Calculated results with some random noise added

2H-WS2 (space group P63/mmc), Ta on W's site next to interstitial H by approximate HSE => complex binding energy for Fermi energy at the conduction band edge (positive means attraction) -0.08 eV